Approximate values from a learned model for materials that may not exist

Task: estimate the ML-r2SCAN+rVV10 result for C18H16PtN5S4 [P-1, no. 2].
Answer: θ_D 236 K